| Formula | Symmetry | Method | Remark | Estimated band gap [eV] |
|---|---|---|---|---|
| LaO9Si3SrTl | Cc | ML-DFT (r2SCAN) | - | 4.67 |
| C10H11MnO3 | P21/m | ML-DFT (r2SCAN) | - | 3.59 |
| BBeCZr2 | P212121 | ML-DFT (PBEsol) | - | 0.00 |
| Nd-Ir-In compound NdIrIn2 | Cmcm | ML-r2SCAN+rVV10 | 4f levels left out | 0.00 |
| Br3CdI3Pu | Cm | ML-r2SCAN+rVV10 | - | 0.54 |
| sodium scandium indium sulfide Na3Sc2InS6 | C2/m | ML-DFT (r2SCAN) | - | 2.26 |
| Ba3CaO16S4 | Pnn2 | ML-DFT (r2SCAN) | - | 6.58 |
| CCr4Ga7Ge3Y2 | C2/m | ML-DFT (r2SCAN) | - | 0.00 |
| CsBeScSe3 | Cmcm | ML-TASK | - | 2.65 |
| manganese vanadium oxide MnV4O5 | Cmc21 | ML-r2SCAN+U | - | 1.57 |
| Cd2Sn3Se8 | F-43m | ML-DFT (r2SCAN) | - | 0.43 |
| Ag2Ce3Li3NaS6Te3 | P-1 | ML-r2SCAN+rVV10 | - | 0.35 |